Estimated by a model fitted to DFT

Formula	Theory	Remark	Work of separation [J/m²]
Pnma Sb2Se3(100) with a P-4m2 AlInP2(100) [zincblende (110)] overlayer	surrogate r2SCAN+rVV10	-	0.43
Fm-3m Cs2PtCl6(100) with a C2/c BiVO4(010) overlayer	surrogate r2SCAN+rVV10	-	0.22
Pnnm FeSe2(101) with a Cmcm NiB(010) overlayer	surrogate r2SCAN+rVV10	this method failed a lab check: work of separation	1.31
Fm-3m CoSi2(110) with a Fd-3m YPt2(111) overlayer	surrogate r2SCAN+rVV10	-	3.45
Pnma Cr3C2(001) with a Pm-3m YAg(100) overlayer	surrogate r2SCAN+rVV10	-	3.5
interface between Ni(001) and β-silicon nitride-type Si3N4(10−10)	surrogate r2SCAN+rVV10	this method failed its lab check	3.02
I4/mcm CoSn2(110) on I4/mmm TiAl3(001)	surrogate r2SCAN+rVV10	-	2.46
P213 FeSi(110) on Imma BaPbO3(121)	surrogate r2SCAN+rVV10	-	3.51
Pm-3m CsAu(110) with a R-3 ZnTiO3(10-14) overlayer	surrogate r2SCAN+rVV10	-	0.51
R-3m Ba3P2O8(0001) with a R-3m PdCoO2(0001) overlayer	surrogate r2SCAN+rVV10	this method failed a lab check: work of separation	1.07
Fm-3m LiCl(100) with a F-43m ZnTe(110) overlayer	surrogate r2SCAN+rVV10	-	0.19
Pm-3m HfRu(110) with a P42/mnm RuO2(110) overlayer	surrogate r2SCAN+rVV10	-	4.34
Fm-3m NbC(100) with a P42/mnm CrO2(100) overlayer	surrogate r2SCAN+rVV10	-	1.94
F-43m NbFeSb(110) with a P63/m Nb3Se4(10-10) overlayer	surrogate r2SCAN+rVV10	this method failed a lab check: work of separation	1.55
La(001) on Sc2Si2O7(110) (thortveitite structure)	surrogate r2SCAN+rVV10	this method failed a lab check: a work of adhesion's change between two substrates	1
P-3m1 CaMg2Sb2(0001) with an Im-3m W(110) overlayer	surrogate r2SCAN+rVV10	this method failed a lab check: work of separation	1.88
P42/mnm ZnF2(100) with a F-43m CdTe(110) overlayer	surrogate r2SCAN+rVV10	-	0.47
Pm-3m CoAl(110) with an I4/mcm Co2B(110) overlayer	surrogate r2SCAN+rVV10	-	4.58
F-43m BN(100) with a Pm-3m ScPt3(100) overlayer	surrogate r2SCAN+rVV10	this method failed a lab check: work of separation	2.89
C2/c CaAl4O7(110) with a R-3m Y2C(10-14) overlayer	surrogate r2SCAN+rVV10	this method failed a lab check: work of separation	2.26
Pm-3m ZrIr3(111) with a Pm-3m ScPt3(100) overlayer	surrogate r2SCAN+rVV10	-	4.2
I4/mmm Pt2Si(100) with a P63/mmc PdTe(10-10) overlayer	surrogate r2SCAN+rVV10	-	1.49
R-3c IrF3(01-12) with a R-3m Sr3P2O8(01-12) overlayer	surrogate r2SCAN+rVV10	-	1.53
R-3m Sr3V2O8(0001) with a P42/mnm SnO2(101) overlayer	surrogate r2SCAN+rVV10	-	1